Surrogate-model predictions

Pd<sub>13</sub>Te<sub>3</sub>(100) [Fd-3m]/TiO<sub>2</sub>(100) [P4<sub>2</sub>/mnm] interface by ML-estimated r2SCAN+rVV10 (remark: this method failed a lab check: work of separation) → interface separation energy 0.92 J m⁻²
R-3m NaYS2(10-14) on Cmc21 Rb2Se3(010) by ML-estimated r2SCAN+rVV10 → interface separation energy 0.59 J m⁻²
MoP<sub>2</sub>(010) [Cmc2<sub>1</sub>]/AgInO<sub>2</sub>(01-12) [R-3m] interface by ML-estimated r2SCAN+rVV10 (remark: this method failed a lab check: work of separation) → interface separation energy 1.3 J m⁻²
Cmcm ScGe(010) on Pnma CaSnO3(001) by ML-estimated r2SCAN+rVV10 (remark: this method failed a lab check: work of separation) → interface separation energy 2.56 J m⁻²
Na(100) [Im-3m]/YSe(100) [Fm-3m] interface by ML-estimated r2SCAN+rVV10 → interface separation energy 0.45 J m⁻²
Ti-terminated Ti<sub>2</sub>AlC(0001) covered by Hf(0001) by ML-estimated r2SCAN+rVV10 (remark: this method has passed no lab check, and failed one on pairs that react) → work of interfacial separation per unit area 4.2 J m⁻²
CrBr<sub>3</sub>(0001) [R-3]/TiO<sub>2</sub>(101) [P4<sub>2</sub>/mnm] interface by ML-estimated r2SCAN+rVV10 → interface separation energy 0.25 J m⁻²
Pa(110) [I4/mmm]/Cs<sub>2</sub>GeF<sub>6</sub>(111) [Fm-3m] interface by ML-estimated r2SCAN+rVV10 (remark: this method failed a lab check: work of separation) → interface separation energy 1.23 J m⁻²
P63/mmc Sr(10-11) on P4/nmm LaCuOSe(100) by ML-estimated r2SCAN+rVV10 (remark: this method failed a lab check: work of separation) → interface separation energy 1.12 J m⁻²
Ag2BaSnSe4(010) on neodymium oxyselenide (0001) by ML-estimated r2SCAN+rVV10 → interface separation energy 0.64 J m⁻²
Ag<sub>2</sub>SO<sub>4</sub>(011) [Fddd]/Ca<sub>3</sub>PN(110) [Pm-3m] interface by ML-estimated r2SCAN+rVV10 → interface separation energy 1.94 J m⁻²
Rh(110) [Fm-3m]/AlAs(110) [F-43m] interface by ML-estimated r2SCAN+rVV10 (remark: this method failed a lab check: work of separation) → interface separation energy 3.17 J m⁻²
NdCd(111) [Pm-3m]/TbHg(111) [Pm-3m] interface by ML-estimated r2SCAN+rVV10 → interface separation energy 2.89 J m⁻²
TiSi<sub>2</sub>(010) [Cmcm]/RuAl(111) [Pm-3m] interface by ML-estimated r2SCAN+rVV10 → interface separation energy 5.7 J m⁻²
Pt(111) [Fm-3m]/NbPd<sub>3</sub>(001) [I4/mmm] interface by ML-estimated r2SCAN+rVV10 → interface separation energy 5.35 J m⁻²
TiAl(110) [P4/mmm]/Cu<sub>3</sub>NbSe<sub>4</sub>(100) [P-43m] interface by ML-estimated r2SCAN+rVV10 (remark: this method failed a lab check: work of separation) → interface separation energy 1.54 J m⁻²
Ir(111) [Fm-3m]/CdUO<sub>4</sub>(010) [Cmmm] interface by ML-estimated r2SCAN+rVV10 (remark: this method failed a lab check: work of separation) → interface separation energy 1.32 J m⁻²
Hf<sub>3</sub>Ge<sub>2</sub>(100) [P4/mbm]/ZrO<sub>2</sub>(100) [P4<sub>2</sub>/nmc] interface by ML-estimated r2SCAN+rVV10 (remark: this method failed a lab check: work of separation) → interface separation energy 2 J m⁻²
BeAl<sub>2</sub>O<sub>4</sub>(100) covered by Os(0001) by ML-estimated r2SCAN+rVV10 (remark: this method failed a lab check: a work of adhesion's change between two substrates) → work of interfacial separation per unit area 1.57 J m⁻²
Fd-3m MgCu2(111) on P3121 GeO2(10-11) by ML-estimated r2SCAN+rVV10 (remark: this method failed a lab check: work of separation) → interface separation energy 2.61 J m⁻²
NbN(100) [Fm-3m]/MgCu<sub>2</sub>(100) [Fd-3m] interface by ML-estimated r2SCAN+rVV10 → interface separation energy 1.81 J m⁻²
PdTe(10-10) [P6<sub>3</sub>/mmc]/ZrPtGe(100) [Pnma] interface by ML-estimated r2SCAN+rVV10 → interface separation energy 3.01 J m⁻²
Ir(111) [Fm-3m]/Pt<sub>2</sub>Si<sub>3</sub>(10-10) [P6<sub>3</sub>/mmc] interface by ML-estimated r2SCAN+rVV10 → interface separation energy 3.57 J m⁻²
AgMg(110) on YTaO4(−111) (M′-fergusonite structure) by ML-estimated r2SCAN+rVV10 (remark: this method failed a lab check: a work of adhesion's change between two substrates) → work of interfacial separation per unit area 0.8 J m⁻²